Calculated results with some random noise added

When an extra, interstitial H atom beside a Zr_Al substitution in wurtzite AlN (P63mc) is calculated with approximate HSE06, the binding energy (positive if they attract) (Zr_Al(0) + H_i(-1) → Zr_Al–H_i(-1)) is 1.11 eV.

When the As_N-Cd_Ga complex in wurtzite GaN is calculated with approximate HSE06 (remark: As_N–Cd_Ga can rearrange into a lower defect), the binding energy of the neutral pair is 0.67 eV.

When interstitial Sn [0] in hexagonal La2O3 is calculated with approximate r2SCAN, the hopping barrier for long-range diffusion (within the (0 0 1) plane) is 0.28 eV.

When the 1NN complex of a single P atom replacing Si with a vacancy on the Si sublattice in zinc-blende SiGe (an ordered alloy) is calculated with approximate HSE06 (remark: P_Si–v_Si(-3) can rearrange into a lower defect; P_Si–v_Si can rearrange into a lower defect; P_Si(+1) can rearrange into a lower defect), the binding energy (positive if they attract) (P_Si(+1) + v_Si(-3) + e⁻ → P_Si–v_Si(-3)) is 1.13 eV.

When C on O's site next to Sr on Zr's site in monoclinic ZrO2 is calculated with approximate HSE06, the position of the 0/-1 level above the VBM is 2.98 eV.

When magnesium substituting for aluminum beside lanthanum replacing an aluminum atom in α-Al2O3 is calculated with approximate HSE06, the complex binding energy with E_F at mid-gap is 0.03 eV.

We ran approximate HSE06 on substitutional La on the Hf sublattice next to La replacing a Hf atom in ferroelectric orthorhombic HfO2 and found that its ε(0/-2) measured down from the conduction band edge is 4.79 eV.

We ran approximate HSE06 on a nearest-neighbor pair of a Ta_Hf substitution and gallium in place of one hafnium atom in HfZrO4 (Pc) (an ordered alloy) (remark: some electrons of Ga_Hf–Ta_Hf(-4) may be the host's own; the host may rearrange around Ga_Hf–Ta_Hf(-4); some electrons of Ta_Hf(-3) may be the host's own) and found that its binding energy (positive if they attract) (Ga_Hf(-1) + Ta_Hf(-3) → Ga_Hf–Ta_Hf(-4)) is -0.24 eV.

We ran approximate HSE06 on a nearest-neighbor pair of the Ga vacancy and Zn in place of one Ga atom in β-Ga2O3 (remark: Zn_Ga–v_Ga(-4) may not be converged; Zn_Ga–v_Ga can rearrange into a lower defect; v_Ga can rearrange into a lower defect) and found that its binding energy (positive if they attract) (Zn_Ga(-1) + v_Ga(-3) → Zn_Ga–v_Ga(-4)) is -0.8 eV.

We ran approximate HSE06 on interstitial F beside a F_i interstitial in 4H-SiC and found that its neutral complex dissociation energy is 3.06 eV.

We ran approximate HSE06 on the P_Si substitutional defect immediately neighbouring the Ge_Si substitutional defect in α-quartz SiO2 (remark: the host may rearrange around Ge_Si–P_Si(-1)) and found that its Fermi-level-dependent binding energy at the conduction band's bottom is 0.28 eV.

When the O vacancy paired with interstitial H in zircon, ZrSiO4 is calculated with approximate HSE06, the binding energy (positive if they attract) (v_O(0) + H_i(-1) → v_O–H_i(-1)) is 0.85 eV.

We ran approximate HSE06 on a complex of Sc at a site normally held by Mg and the O monovacancy at nearest-neighbour separation in rock-salt MgO and found that its ε(+3/+2) − E_V is 1.72 eV.

We ran approximate HSE06 on a complex of aluminum in place of one silicon atom and magnesium replacing a silicon atom in β-Si3N4 (remark: the host may rearrange around Al_Si–Mg_Si(+1)) and found that its binding energy of the pair in charge state +1 is 0.34 eV.

When F on O's site next to interstitial H in litharge-type SnO is calculated with approximate HSE06, the binding energy with pair and constituents neutral is 0.98 eV.

When O on F's site next to O on F's site in CaF2 (Fm-3m) is calculated with approximate HSE06, the binding energy (positive if they attract) (O_F(-1) + O_F(-1) → O_F–O_F(-2)) is -0.62 eV.